Calculated results with some random noise added

SiGe, ordered as zinc blende (the real alloy is random), As-on-Si substitution immediately neighbouring Sb on the Si sublattice; approximate HSE06; E_B (neutral) -0.39 eV